amorphous Sb92Al8 oxynitride with 12% N was studied in an ML model of a learned potential, where its density ρ equals 4.8 g/cm^3.
a-Al$_{12}$As$_{9}$S$_{70}$Te$_{9}$ was studied in an ML model of a learned potential, where its density ρ equals 2.8 g/cm^3.
amorphous Se56Ti28Y16 oxynitride with 32% N was studied in an ML model of a learned potential, where its density ρ equals 4.4 g/cm^3.
Within an ML model of a learned potential, amorphous Si69Sr31 oxynitride with 10% N is found to have a density ρ of 3.1 g/cm^3.
a-S$_{18}$Ge$_{32}$Ga$_{13}$Se$_{37}$ was studied in an ML model of a learned potential, where its density ρ equals 4.3 g/cm^3.
a-Al$_{0.64}$Ta$_{0.36}$O$_{1.645}$N$_{0.143}$ was studied in an ML model of a learned potential, where its density ρ equals 5.1 g/cm^3.
a-Ge$_{22}$Si$_{14}$Te$_{41}$Se$_{23}$ was studied in an ML model of a learned potential, where its density ρ equals 4.5 g/cm^3.
a-Ge$_{19}$Si$_{18}$Sb$_{3}$S$_{54}$Se$_{6}$ was studied in an ML model of a learned potential, where its density ρ equals 2.6 g/cm^3.
Within an ML model of a learned potential, amorphous Ge54Se46 is found to have a density ρ of 4.7 g/cm^3.
a-Ge$_{20}$Te$_{5}$Sb$_{8}$S$_{67}$ was studied in an ML model of a learned potential, where its density ρ equals 2.9 g/cm^3.
Within an ML model of a learned potential, amorphous Si90Sc10 oxide is found to have a density ρ of 2.3 g/cm^3.
amorphous S49Y35Ti16 oxynitride with 6% N was studied in an ML model of a learned potential, where its density ρ equals 3.8 g/cm^3.
Within an ML model of a learned potential, a-Ge$_{10}$As$_{8}$Ga$_{19}$Se$_{54}$Te$_{9}$ is found to have a density ρ of 4.6 g/cm^3.
amorphous 53.7SrO–20.1Al$_{2}$O$_{3}$–14.1Ta$_{2}$O$_{5}$–12.1SiO$_{2}$ (mol%) was studied in an ML model of a learned potential, where its density ρ equals 4.7 g/cm^3.
Within an ML model of a learned potential, amorphous Mg46Sb33La21 oxide is found to have a density ρ of 4.6 g/cm^3.
Within an ML model of a learned potential, a-Si$_{14}$Te$_{53}$Se$_{33}$ is found to have a density ρ of 4.6 g/cm^3.